Estimated by a model fitted to DFT

cubic Sc2O3, H_i–C_i by ML-estimated HSE06 hybrid DFT -> binding energy of the complex for (C_i-H_i)^3- formed from C_i^2- + H_i^1- (positive = bound) -0.06 eV
β-Si3N4 (P6_3/m), Sn_Si–La_Si by surrogate HSE06 hybrid DFT -> binding energy of the complex for (La_Si-Sn_Si)^1+ formed from La_Si^1+ + Sn_Si^0 (positive = bound) 0.28 eV
In2O3 (Ia-3), P migration by the vacancy mechanism, bixbyite, on In's site, paired with a vacancy of In, charge -3 by ML-predicted r2SCAN meta-GGA -> migration barrier 2.38 eV
zinc-blende InP, V_In–N_P by ML-estimated HSE06 hybrid DFT -> binding energy of the complex for (N_P-V_In)^3- formed from N_P^0 + V_In^3- (positive = bound) 0.36 eV